Estimated by a model fitted to DFT

hafnon, HfSiO4, La at a site normally held by Hf in the first coordination shell of a single Sb atom replacing Hf / ML-HSE06 / charge-conserving binding energy for La_Hf(-1) + Sb_Hf(-1) → La_Hf–Sb_Hf(-2): -0.15 eV
polar orthorhombic HfO2, O vacancy beside Mn in place of one Hf atom / estimated HSE06 (remark: shallow levels aren't counted) / thermodynamic -1/-2 level above the valence band: 4.48 eV
YF3 (space group Pnma), interstitial B diffusion, orthorhombic, charge -1 / surrogate HSE06 / hopping barrier for long-range diffusion: 1.14 eV
fluorite CaF2, O on the F site next to a Zr atom occupying a Ca site / estimated HSE06 (remark: shallow levels aren't counted) / thermodynamic +2/+1 level above the valence band: 2.4 eV
MgO (space group Fm-3m), nearest-neighbour configuration of Zn at a site normally held by Mg and one Cu atom in place of a host Mg atom / ML-predicted HSE06 (remark: shallow levels aren't counted) / 0/-1 charge-state transition energy above the VBM: 3.69 eV
bixbyite Y2O3, Sr on the Y sublattice with one Zr atom in place of a host Y atom as its nearest neighbour / ML-estimated HSE06 (remark: shallow levels aren't counted) / transition level above valence band (0/-1): 5.35 eV
2H-WSe2, Ag substituting for W and one N atom in place of a host Se atom on neighbouring sites / ML-estimated HSE06 / binding energy in the neutral charge state: 0.5 eV
A-lanthanum(III) oxide, interstitial C atom complexed with an interstitial vanadium atom / ML-HSE / pair binding energy for (C_i–vanadium_i)^+ formed from C_i^0 + vanadium_i^+ (energy released on pairing): 1.48 eV
rutile TiO2, diffusing W interstitials [+4] / surrogate r2SCAN / migration energy: 1.73 eV
WS2, diffusing Sn interstitials, q = +2, bulk 2H / estimated HSE06 / long-range migration barrier: 1.42 eV
zinc-blende GaP (space group F-43m), C atom occupying a P site paired with an extra, interstitial H atom / surrogate HSE06 (remark: shallow levels aren't counted) / transition level above valence band (0/-2): 2.02 eV
cubic ZnS, Cd on Zn's site next to Si on Zn's site / ML-estimated HSE06 / pair binding energy at total charge +2: 0.19 eV
bixbyite In2O3, Si substituting for O adjacent to an extra Li atom between lattice sites / ML-predicted HSE06 / binding energy for all-neutral constituents: 0.84 eV
rhombohedral LaAlO3 (space group R-3c), Zr on Al's site next to interstitial H / estimated HSE06 (remark: shallow levels aren't counted) / ε(+2/0) above the valence band maximum: 3.9 eV
4H-SiC, O_i interstitial beside substitutional Lu on the C sublattice / ML-estimated HSE06 / binding energy (positive if they attract) (Lu_C(+1) + O_i(0) → Lu_C–O_i(+1)): 1.94 eV
ZnO, Pt on interstitial sites in the +3 charge state, wurtzite / estimated r2SCAN / energy barrier for diffusion (excluding formation): 1.07 eV
rutile SnO2 (space group P42/mnm), Ta-on-Sn substitution directly beside Ta occupying one Sn site / ML-HSE06 / binding energy at E_F = mid-gap: -0.21 eV
silicon, arsenic at a silicon site paired with interstitial copper / surrogate HSE06 / E_B (neutral): 0.43 eV
Ta (space group Im-3m), Na_Ta-V_Ta pair, bcc / ML-r2SCAN / long-range migration barrier: 1.03 eV
α-Al2O3 (space group R-3c), complex of carbon at an oxygen site and lithium at an aluminum site / estimated HSE06 / energy released by the reaction C_O(+6) + Li_Al(-1) → C_O–Li_Al(+5): 4.95 eV
zinc-blende GaAs, fluorine replacing an arsenic atom paired with zinc at a gallium site / surrogate HSE06 (remark: shallow levels aren't counted) / +1/-1 thermodynamic level (from VBM): 1.06 eV
sinoite (Si2N2O), F on O's site next to O on N's site / ML-HSE06 / binding energy (attraction positive) for F_O(-1) + O_N(+1) → F_O–O_N(0): 1.71 eV
HfZrO4 (space group Pc), N on O's site next to interstitial Cr, an ordered alloy / ML-predicted HSE06 / binding energy with pair and constituents neutral: 2.56 eV
α-quartz SiO2, complex of interstitial Fe and an extra F atom between lattice sites at nearest-neighbour separation / ML-estimated HSE06 (remark: shallow levels aren't counted) / ε(+1/0) referenced to the valence band edge: 2.81 eV